Machine-learning estimates, not calculations

As on O's site next to Sn on Ga's site in beta-Ga2O3 [C2/m] was studied in ML-predicted HSE06 (remark: shallow levels aren't counted), where its +2/+1 level, VBM-referenced equals 1.95 eV.

Within ML-HSE06, S on O's site next to interstitial Cu in ZrSiO4 [I41/amd] (remark: shallow levels aren't counted) is found to have a transition level above valence band (+4/+2) of 0.78 eV.